Estimated by a model fitted to DFT

Formula  Functional  Remark  Work of separation [J/m²]
Os(0001) on V-ended SrVO3(001) (cubic perovskite structure)  ML-estimated r2SCAN+rVV10  this method has passed no lab check, and failed one on pairs that react  1.85
BeAl2O4(100) on a hexagonal MoTe2(0001) substrate  ML-estimated r2SCAN+rVV10  -  0.48
Ni(001)–MoN(10−11) interface  ML-estimated r2SCAN+rVV10  this method has passed no lab check, and failed one on pairs that react  3.77
Li(110) on a Rb2ZnCl4(001) substrate  ML-estimated r2SCAN+rVV10  this method failed a lab check: work of separation  0.32
OsAs2(010) on a TlF(001) substrate  ML-estimated r2SCAN+rVV10  -  0.64
InTe(110) on a Si(110) substrate  ML-estimated r2SCAN+rVV10  this method failed a lab check: work of separation  1.45
F-43m AlSb(110) on I4/mmm Th2N2Te(103)  ML-estimated r2SCAN+rVV10  -  0.96
V2GaC(0001) on an Au(110) substrate  ML-estimated r2SCAN+rVV10  -  3.64